Learned estimates of DFT results.

| compound | space group | method | energy separation of the spin-split conduction bands [meV] |
|---|---|---|---|
| RbBrCl6 | C2/m, No. 12 | ML-r2SCAN + spin-orbit coupling | 0.0 |
| Cd2Si2AsP3 | C2 | ML-r2SCAN + spin-orbit coupling | 0.1 |
| BiIn6Mg3GdO16 | P2/c, No. 13 | ML-r2SCAN + spin-orbit coupling | 0.0 |
| Ga3V3Sc4Sr6O24 | P312, No. 149 | ML-r2SCAN + spin-orbit coupling | 0.0 |